film of YMg(100) [Pm-3m] on praseodymium nitride (100) [Fm-3m] by ML-r²SCAN+rVV10 with HSE06 band edges (remark: this method failed a lab check; 4f levels left out) → n-type Schottky barrier height -0.5 eV
film of palladium silicide (10-10) [P-62m] on tellurium dioxide (110) [P41212] by ML-r²SCAN+rVV10 with HSE06 band edges (remark: this method failed a lab check) → n-type Schottky barrier height 2.0 eV
film of yttrium disilicide (001) [I41/amd] on potassium bromide (100) [Fm-3m] by ML-r²SCAN+rVV10 with HSE06 band edges (remark: this method failed a lab check) → n-type Schottky barrier height 2.7 eV
P63/mmc CuS(0001) on P-3m1 CaZn2P2(0001) by ML-r²SCAN+rVV10 with HSE06 band edges (remark: this method failed a lab check) → n-type Schottky barrier height 0.9 eV
film of indium(001) [I4/mmm] on ZnPdF6(01-12) [R-3] by ML-r²SCAN+rVV10 with HSE06 band edges (remark: this method failed a lab check) → n-type Schottky barrier height 0.6 eV
Fm-3m TiN(100) on R-3m CaUO4(01-12) by ML-r²SCAN+rVV10 with HSE06 band edges (remark: this method failed a lab check) → n-type Schottky barrier height 0.6 eV
film of copper germanium telluride (010) [Imm2] on potassium cuprate(III) (010) [Cmcm] by ML-r²SCAN+rVV10 with HSE06 band edges (remark: this method failed a lab check) → n-type Schottky barrier height 1.6 eV
film of Ta2Se3(10-1) [P21/m] on strontium hafnate (010) [Pnma] by ML-r²SCAN+rVV10 with HSE06 band edges (remark: this method failed a lab check) → n-type Schottky barrier height 3.2 eV
film of LaRh(010) [Cmcm] on scandium(III) telluride (001) [Fddd] by ML-r²SCAN+rVV10 with HSE06 band edges (remark: this method failed a lab check) → n-type Schottky barrier height 0.1 eV
film of ErMg(100) [Pm-3m] on neodymium aluminate (11-20) [R-3c] by ML-r²SCAN+rVV10 with HSE06 band edges (remark: this method failed a lab check; 4f levels left out) → n-type Schottky barrier height 1.1 eV
film of Hf3Ge2(100) [P4/mbm] on lanthanum gallate (100) [Pnma] by ML-r²SCAN+rVV10 with HSE06 band edges (remark: this method failed a lab check) → n-type Schottky barrier height 1.4 eV
film of tantalum arsenide (103) [I41md] on Ca3BN3(110) [P4/mmm] by ML-r²SCAN+rVV10 with HSE06 band edges (remark: this method failed a lab check) → n-type Schottky barrier height 0.5 eV